Approximate values from a learned model:

ML-r2SCAN+rVV10 with HSE06 band edges gives Cu3Au(111) on HfO2(−111) (baddeleyite structure) an n-type Schottky barrier of 2.10 eV.
ML-r2SCAN+rVV10 with HSE06 band edges gives quartz-structured SiO2(0001) with a Pb(111) overlayer an n-type Schottky barrier of 1.85 eV.
ML-r2SCAN+rVV10 with HSE06 band edges predicts that HfSiO4(101) with a La(111) overlayer has an n-type Schottky barrier of 2.36 eV.
ML-r2SCAN+rVV10 with HSE06 band edges predicts that SnO2(110) with a TiN(001) overlayer has an n-type Schottky barrier of -0.60 eV.
ML-r2SCAN+rVV10 with HSE06 band edges predicts that SrMoO4(112) with a Ru(0001) overlayer has an n-type Schottky barrier of 1.07 eV.
ML-r2SCAN+rVV10 with HSE06 band edges gives Ti-terminated CaTiO3(010) with a Cu3Au(111) overlayer an n-type Schottky barrier of 0.48 eV.
ML-r2SCAN+rVV10 with HSE06 band edges gives Zn(0001) on MgCO3(10−14) (calcite structure) an n-type Schottky barrier of 2.54 eV.
ML-r2SCAN+rVV10 with HSE06 band edges predicts that α-cristobalite-structured SiO2(111) with an AgMg(110) overlayer has an n-type Schottky barrier of 3.45 eV.